Estimates, from a fitted model

Columns: ML-estimated Debye temperature [kelvins]; ML-estimated volume per atom [Å³]; ML-estimated thermal conductivity [W m⁻¹ K⁻¹]
intermetallic NdInPt (P-62m) 204 22 11
cobalt aluminum sulfide CoAl2S4 391 18.2 3.0
Y2Si2.4B0.6 472 18.8 16
intermetallic Cs0.9Rb0.1BiAu 114 37 0.55
aluminum silicide Al4Si 421 16.7 90
Cu3HIr4O12 379 10.1 9
gold sulfide Au0.99S0.01 157 17.0 210
intermetallic Pb1.53Bi0.47Pd (I4/mcm) 157 24 16